Estimated by a model fitted to DFT

Crystal; Space group; Case; Theory; Remark; ε(+2/+3) − Ev [eV]
monoclinic HfO2; P21/c; Na on Hf's site next to interstitial N; estimated HSE06 hybrid DFT; shallow levels aren't counted; 0.24